ML-DFT-r2SCAN predicts that PrMg (space group Pm3̄m) has a resistivity at 300 K of 57 μΩ cm. ML-HSE06 + SOC predicts that the In₀.₂₅Al₀.₄₃₇₅Ga₀.₃₁₂₅As₀.₅P₀.₅/InₓGa₁₋ₓP (x = 0.4375) heterojunction, coherently strained to (001)-oriented GaAs (remark: this method failed a lab check) has a hole barrier from the first layer into the second of 0.0 eV. ML-DFT-r2SCAN predicts that the a-HfO₂/largely disordered Ca₃Mo interface (remark: a learned potential made the glass; this method failed a lab check) has an effective work function of 3.3 eV. ML-r2SCAN+rVV10 with HSE06 band edges gives the Co(0001)/1L ZrS₂ junction (remark: this method failed a lab check) an electron barrier of 0.4 eV. ML-DFT-r2SCAN predicts that amorphous Fe₇₅B₅P₁₅C₅ (remark: a learned potential made the glass; the modulus is about 15% above a fully relaxed glass's) has a Young's modulus of 155 GPa. an ML model of the study of a defect (r2SCAN, against HSE06's band edges) gives O on C's site in C14H14N2O3 (space group P-1) (remark: further charges may be stable) a defect's formation energy in mid-gap, under the growth that favours it of 0.5 eV. ML-DFT-r2SCAN gives Sn in dilute solid solution in zinc (space group P6₃/mmc) a heat of solution from its element of 0.8 eV. ML-DFT-r2SCAN predicts that ordered Cs₀.₅Rb₀.₅TeNO₆ (space group P1̄) has a hole mass of 16 m_e. ML-DFT-HSE06 predicts that KZrO2N5 (space group P21/c) has an electronic permittivity of 3.1. ML-DFT-r2SCAN predicts that YInO3 (space group Pnma) has a mean lattice thermal conductivity with one isotope of each element at 300 K by the Boltzmann equation in r2SCAN of 2.3 W/(m K). ML-DFT-r2SCAN gives amorphous Al₄₂Ni₂₅Ga₁₁B₂₂ (remark: a learned potential made the glass) a density of 4.9 g/cm³. ML-DFT-HSE06 gives KBiIF3 (space group C2/m) a predicted band gap of 3.9 eV.